Estimated by a model fitted to DFT

Pm-3m VTc(100) on Imma Zn2SnO4(010) [spinel (110)] by estimated r²SCAN+rVV10 (remark: this method failed a lab check: work of separation) -> work of interfacial separation 4.46 J m⁻²
WSe2(0001) (P63/mmc)/NaLuS2(0001) (R-3m) junction by estimated r²SCAN+rVV10 -> work of interfacial separation 0.27 J m⁻²